# Neural-network predictions for real and hypothetical materials (not first-principles results)

ML-r²SCAN+rVV10 shifted to the HSE06 gap gives BiKSeS (space group P3m1) a refractive index at 589 nm (across c) of 3.49.